- ScW2N5 in Aem2: ML-r²SCAN estimated band gap 0.8 eV
- Rh2P on GaN(000-1): ML-r²SCAN interface energy 2.0 J/m²
- Sr2RuO2Se2 in C2/m: ML-r²SCAN energy of formation -2.0 eV/atom
- BeTe(110) (F-43m) on a BaMg2As2(0001) (P-3m1) substrate: ML-r²SCAN+rVV10 with HSE06 band edges valence offset (film less substrate) -0.5 eV
- amorphous Ta88Ba12 oxide: ML-r²SCAN+rVV10 (remark: a learned potential made the glass) Young's modulus 82 GPa
- RbAsO2 in R-3: ML-r²SCAN+rVV10 hole mass 4 m_e
- Zr19Ti6Sb10C19(211) surface in Immm: ML-r²SCAN surface energy 1.5 J/m2
- Fr2GdS3 in Cmc21: ML-r²SCAN energy of formation -1.6 eV/atom
- Rh2V7O15 in C2/m, (001) surface: ML-r²SCAN adsorption energy of NH3 by r2SCAN -1.5 eV
- glassy Te0.6S0.19Sb0.14As0.07: ML-r²SCAN+rVV10 (remark: a learned potential made the glass) formation energy 0.0 eV/atom
- CaGa3CuSiPd5 in Pmmm: ML-r²SCAN estimated band gap 0.0 eV
- Ag3AuSeS in I2_13, Sr_Ag defect: ML-HSE06 (remark: further charges may be stable) transition level above valence band (+1/0) 1.0 eV
- junction between GaSb0.6875As0.3125 and GaSb0.875As0.125, (001) orientation, at the in-plane lattice constant of GaSb: ML-HSE06 + SOC (remark: this method failed a lab check) electron barrier from the first layer into the second 0.2 eV
- Os(0001) bonded to SrO(001): ML-r²SCAN+rVV10 with HSE06 band edges electron barrier 2.8 eV
- glassy silicon aluminum oxynitride (Si0.75Al0.25O0.577N0.865): ML-r²SCAN+rVV10 (remark: a learned potential made the glass) density 2.9 g/cm³
- LaCd(100) (Pm-3m) on a K2PtCl6(110) (Fm-3m) substrate: ML-r²SCAN+rVV10 (remark: this method failed a lab check) work of separation 2.8 J/m²